Machine-learning estimates, not calculations

We ran ML-HSE06 on vanadium in an interstitial position complexed with Cl in an interstitial position in diamond cubic elemental silicon and found that its pair binding energy for Cl_i (q = +1) + vanadium_i (q = +1) ⇌ (Cl_i–vanadium_i) (q = +2) (positive means attraction) is 0.53 eV. We ran surrogate HSE06 on a nearest-neighbor pair of a missing gallium atom and scandium on the gallium site in zinc-blende GaAs [F-43m] and found that its binding energy of the pair in charge state -3 is 0.14 eV. We ran estimated HSE06 on the Lu_B-Si_B pair in bulk hexagonal BN and found that its binding energy for all-neutral constituents is 0.71 eV. When S on O's site next to interstitial Cr in monoclinic HfO2 is calculated with estimated HSE06, the binding energy (positive if they attract) (between neutral defects) is 0.62 eV. We ran ML-HSE06 on interstitial Na as a nearest neighbour of one Mg atom in place of a host Y atom in bixbyite Y2O3 and found that its binding energy (positive if they attract) (Mg_Y(0) + Na_i(+1) → Mg_Y–Na_i(+1)) is 0.47 eV. When Bi on Ge's site next to a vacancy of Ge in diamond-cubic Ge [Fd-3m] is calculated with estimated HSE06, the reaction energy gain for Bi_Ge(+1) + v_Ge(-4) → Bi_Ge–v_Ge(-3) is 1.75 eV. We ran ML-estimated HSE06 on a complex of Ga replacing a Sn atom and Re in place of one Sn atom in romarchite (SnO) and found that its binding energy (positive if they attract) (Ga_Sn(0) + Re_Sn(+2) → Ga_Sn–Re_Sn(+2)) is 0.7 eV. When a nearest-neighbor pair of a H_i interstitial and substitutional tungsten on the aluminum sublattice in wurtzite AlN [P63mc] is calculated with ML-estimated HSE06, the fixed-charge binding energy for W_Al(+1) + H_i(+1) → W_Al–H_i(+2) is 0.66 eV.